ML-r²SCAN+rVV10 gives the (101̄) facet of calcium scandium aluminum antimonide (Ca₃ScAlSb₄) (P2₁) an ionization energy of 4.00 eV.
ML-r2SCAN gives the (011) facet of silver strontium lanthanum oxide (AgSr₂LaO₅) (Immm) an ionization energy of 4.23 eV.